Estimates, from a fitted model

Columns: ML-estimated Poisson coefficient; ML-estimated Debye temperature [K]; ML-estimated Young's modulus [GPa]
Dy3AlFeSe7 (dysprosium aluminum iron selenide) (P63, No. 173) is 0.29 233 72
SiC1.017B0.0152P0.0038 is 0.17 1084 420
BaMn3SeO10 is 0.29 373 99
Zr2GeN4 is 0.31 517 221
KHgCl3 is 0.32 156 22.3
Ba3SbAs is 0.27 163 39.1
Ti2AlAs (titanium aluminum arsenide) is 0.25 464 181
CaTi(BO3)2 is 0.29 635 169